Rough figures, taken from calculations and perturbed at random.

The entry for diffusion of Mo-site Si via Mo vacancies in bcc molybdenum records the approximate DFT-r2SCAN activation energy of diffusion as 4.2 eV.
For diffusion of Ni-site Au via Ni vacancies in fcc nickel, the activation energy of diffusion expected from approximate DFT-r2SCAN is 2.63 eV.
The short answer is that the approximate DFT-r2SCAN activation energy of diffusion for diffusion of Ti-site In via Ti vacancies in hcp titanium is about 2.60 eV.
In this work, the activation energy of diffusion for Zr migration by the vacancy mechanism in Al (Fm-3m, fcc, on Al's site, paired with a vacancy of Al) at the approximate DFT-r2SCAN level is 1.58 eV.
Within the approximate DFT-r2SCAN approximation, the activation energy of diffusion for Au migration by the vacancy mechanism in W (Im-3m, bcc, on W's site, paired with a vacancy of W) takes the value about 3.98 eV.
The approximate DFT-r2SCAN value of the activation energy of diffusion for Zn migration by the vacancy mechanism in Ti (P63/mmc, hcp, on Ti's site, paired with a vacancy of Ti) is 3.08 eV.
Based on approximate DFT-r2SCAN, the activation energy of diffusion for diffusion of Ru-site Zn via Ru vacancies in hcp ruthenium is estimated at 5.02 eV.
The activation energy of diffusion obtained with approximate DFT-r2SCAN for Ga migration by the vacancy mechanism in Ru (P63/mmc, hcp, on Ru's site, paired with a vacancy of Ru) is 5.0 eV.
